Learned estimates of DFT results for real and hypothetical materials (not calculations).

Crystal & Functional & Interface energy [J/m²] \\
\hline
VRh3 on InAlP2(001) & ML-DFT-r2SCAN & -0.1 \\
NbH2/Si(111) Schottky junction, with Se segregated at the interface & ML-DFT-r2SCAN & 0.7 \\
Hf/GaN(000-1) Schottky junction & ML-DFT-r2SCAN & -3.4 \\
Y3Ge5/In2AsP(001) Schottky junction & ML-DFT-r2SCAN & -0.2 \\
TaIr3/Ga2AsSb(001) Schottky junction & ML-DFT-r2SCAN & 1.2 \\
YRh/AlGaN2(0001) Schottky junction & ML-DFT-r2SCAN & 0.9 \\
TiB2/Ge(111) Schottky junction & ML-DFT-r2SCAN & 2.2 \\
Re3B/AlGaN2(0001) Schottky junction & ML-DFT-r2SCAN & 2.8 \\